ML-r2SCAN gives the (101) surface of PuRuB2 (Pnma) a work function of 2.5 eV. ML-r2SCAN gives the (20-21) facet of Mn-Pd compound MnPd5 (P6/mmm) a work function of 4.8 eV. ML-r2SCAN gives the (10-11) facet of Y-Pt-Ag compound Y3PtAg2 (P-3m1) a work function of 3.0 eV. ML-r2SCAN predicts that the (100) facet of La3ZnN (lanthanum zinc nitride) (Pnma) has a work function of 2.3 eV. ML-r2SCAN predicts that Cu3 Mg1 Mo2 Ta6 Tc4 (111) (P4_2/mmc) has a work function of 4.1 eV. ML-r2SCAN gives the (10-13) facet of Sc-Mg-Ag compound ScMg3Ag2 (P6_3/mmc) a work function of 3.6 eV. ML-r2SCAN predicts that the (100) facet of Al2CuGe2 (aluminum copper germanide) (Pnma) has a work function of 4.5 eV. ML-r2SCAN+rVV10 predicts that the (041) surface of RuO3 (Cmcm) has a work function of 6.7 eV.